Machine-learning estimates, not calculations

According to estimated HSE06, the K_i defect as a nearest neighbour of the N monovacancy in cubic BN (remark: shallow levels aren't counted) has a charge transition level (+2/+1) below the conduction band minimum of 2.79 eV.

At the ML-estimated HSE06 level, Cd in place of one Hf atom paired with a Cd atom occupying a Hf site in monoclinic HfO2 (remark: shallow levels aren't counted) shows a charge transition level (-2/-4) below the conduction band minimum of 3.77 eV.

At the ML-HSE06 level, As replacing a N atom next to a vacant N site in wurtzite AlN (remark: shallow levels aren't counted) shows a 0/-1 level below the conduction band minimum of 1.14 eV.

According to estimated HSE06, one F atom in place of a host C atom and the Sb_Si substitutional defect on neighbouring sites in 4H-SiC (remark: shallow levels aren't counted) has a +1/0 thermodynamic level below the CBM of 0.74 eV.

At the estimated HSE06 level, the 1NN complex of a single As atom replacing Te with O at an interstitial site in zinc-blende CdTe (remark: shallow levels aren't counted) shows a +1/0 level below the conduction band minimum of 1.23 eV.

At the ML-estimated HSE06 level, Cd at a Si site next to a Sn_Si substitution in β-Si3N4 (remark: shallow levels aren't counted) shows a distance of the -2/-4 level below the conduction band of 0.81 eV.

At the estimated HSE06 level, the Ga_i-N_i complex in wurtzite GaN (P63mc) (remark: shallow levels aren't counted) shows a ε(+3/+2) measured down from the conduction band edge of 2.86 eV.

At the surrogate HSE06 level, Ag replacing a Zr atom paired with Ge substituting for Zr in m-ZrO2 (remark: shallow levels aren't counted) shows a transition level below conduction band (+1/0) of 4.68 eV.

According to ML-predicted HSE06, Zr substituting for Al and Lu occupying one La site on neighbouring sites in rhombohedral LaAlO3 (remark: shallow levels aren't counted) has a charge transition level (+2/+1) below the conduction band minimum of 5.3 eV.

At the ML-predicted HSE06 level, a nearest-neighbor pair of a Si_C substitution and a N_C substitution in diamond (C) (remark: shallow levels aren't counted) shows a +1/0 level below the conduction band minimum of 1.72 eV.

At the surrogate HSE06 level, the Se_S-W_i pair in tungstenite (WS2) (P63/mmc) (remark: shallow levels aren't counted) shows a 0/-1 level below the conduction band minimum of 0.21 eV.

At the ML-HSE06 level, lanthanum in place of one germanium atom next to a Mg_Ge substitution in quartz-type GeO2 (remark: shallow levels aren't counted) shows a CBM-referenced depth of ε(0/-1) of 3.13 eV.